Neither calculated nor measured, every value below is a machine-learned model's estimate of what the named method would find. Some random noise has been added.

Within the ML-HSE06 approximation, the binding energy (separated minus paired, all defects neutral) for a complex of a single Mo atom replacing Ge and the Cu_Ge substitutional defect at nearest-neighbour separation in germanium takes the value about 0.4 eV.
For rock salt-type NaF(001) coated with Ga(010), with 5.7 O atoms per square nanometre at the boundary (remark: not checked against measurements), we find the ML-r2SCAN relaxed adhesion energy (work per area to split the interface, minimized over which surface keeps the impurity) to be about 0.2 J/m².
The predicted segregation energy (best interface site versus semiconductor bulk, negative values favour pile-up) for interstitial Pt at the Sr5Ge3/SiGe(001) interface (remark: an idealized interface), using ML-r2SCAN, is about -2.1 eV.
Q: What is the ML-HSE06 binding energy (cost of moving the two defects far apart, all species neutral) for O on the Ge sublattice with an interstitial B atom as its nearest neighbour in SiGe? A: 4.1 eV.
